Machine-learning estimates for known or invented materials.

an ML model of a learned potential gives Si0.47Ti0.33Ta0.2O2.1 glass a mass density ρm of 3.68 g/cm3.
ML-r2SCAN+rVV10 with HSE06 band edges predicts that a film of HfO2 (010) (Pbca) on RbSmSe2 (10-14) (R-3m) (remark: 4f levels left out) has a valence band offset (HfO2 relative to RbSmSe2) of -2.83 eV.
ML-r2SCAN with HSE06 band edges predicts that the S_P defect in SrGeP2 (space group P4_12_12) (remark: further charges may be stable) has a (1-/0) level relative to the valence band maximum of 1.25 eV.
ML-r2SCAN+rVV10 predicts that the La-Bi compound La5Bi2 (space group C2/c) has a bulk modulus K of 41.1 GPa.
ML-DFT (r2SCAN) gives Mg4Sc3VNi6Ru2 (space group Fm-3m) a ΔHf of -0.29 eV/atom.
ML-r2SCAN+rVV10 predicts that C22H15Cl2O6P (space group P1) has a conduction-band effective mass of 10.2 m_e.
ML-DFT (r2SCAN) gives Mg3VFePd18Pb3 (space group P4/mmm) a bulk modulus K of 143 GPa.
ML-DFT (r2SCAN) gives the (1 0 1) surface of Zn-In-Ag compound ZnIn10Ag3 (space group I4/mmm) a γ_surf of 0.50 J/m2.
ML-DFT (r2SCAN) predicts that a dilute Ge impurity in Ir (space group Fm-3m) has a heat of solution ΔH_sol from the pure element of 0.46 eV.
ML-DFT (r2SCAN) gives the (1 3 0) surface of cesium terbium beryllium selenide CsTbBeSe3 (space group Cmcm) (from the bulk band edges) (remark: 4f levels left out) an ionisation energy of 4.95 eV.
ML-DFT (r2SCAN) predicts that the zinc molybdenum oxide Zn2Mo3O8 (space group R-3m) has an estimated bandgap of 1.60 eV.
ML-DFT (r2SCAN) predicts that Li3MgSbO5 (space group P-1) has a ΔHf of -2.21 eV/atom.